In place of calculations or measurements, all entries below give a machine-learned model's estimate of what the named method would yield. Some random noise has been added.

The ML-hybrid DFT (HSE06) E<sub>b</sub> (positive = bound) for neutral defects for a Ni-for-Si substitution paired with a Mo-for-Si substitution in zinc-blende SiC is 1.35 eV.
At the ML-hybrid DFT (HSE06) level, the pairing energy for neutral defects (positive means attraction) for a Bᵢ-Coᵢ pair in θ-Al₂O₃ is 2.4 eV.
When Cl on C's site next to N on C's site in 3C-SiC (F-43m) is treated with ML-hybrid DFT (HSE06), the binding energy (positive if they attract) (between neutral defects) is 1.2 eV.
In the case of the Sc_La–Ta_La pair in rhombohedral LaAlO3 (No. 167), the binding energy Eb for neutral pair from neutral constituents (isolated defects minus complex) from ML-hybrid DFT (HSE06) is 0.7 eV.
This section concerns a Ba-for-Hf substitution adjacent to a Se-for-O substitution (BaHf–SeO) in zircon-type hafnium silicate, whose binding energy of the complex for neutral pair from neutral constituents (energy cost of separating the pair) in ML-hybrid DFT (HSE06) is about 1.6 eV.
